1. hexagonal CrInBr₆ (#173): ML-r²SCAN+U+rVV10 shifted to the HSE06 gap theoretical maximum power conversion efficiency of a 0.5 μm thick solar cell from direct absorption 3 %
2. tetragonal Rh₉VZr₂ (#123): ML-r2SCAN meta-GGA imaginary part of the relative permittivity at 633 nm 39
3. monoclinic Au₂Sr₂K₃Cs₃S₂₂ (#14): ML-r²SCAN+rVV10 estimated band gap including spin-orbit coupling 1.7 eV
4. a-Ti–In–Zn–O (19.3 at.% Ti, 15.3 at.% In, 1.8 at.% Zn and 63.5 at.% O): ML-r²SCAN with HSE06's shift (remark: a learned potential made the glass; this method failed a lab check) refractive index at a wavelength of 633 nm 2.23
5. hexagonal PtPd₃C₂ (#194): ML-r2SCAN meta-GGA reflectivity (550 nm) 52 %
6. triclinic C₁₂H₂₀F₂GeN₂O₂ (#2): ML-r²SCAN + SOC valence-band spin-splitting strength αv 0.000 eV Å
7. monoclinic NiMgI₄ (#10): ML-r²SCAN+U mass density 4.9 g cm⁻³
8. trigonal RhLaFeO₆ (#163): ML-r²SCAN+U root-mean-square Fermi velocity 1.0 ×10⁵ m/s